{"compound": "Sr2Ru2Sn", "space_group": "Immm", "method": "ML-r²SCAN", "formation energy [eV/atom]": -0.13}
{"compound": "NbP (niobium phosphide)", "space_group": "Fm-3m", "method": "ML-r²SCAN", "formation energy [eV/atom]": -0.69}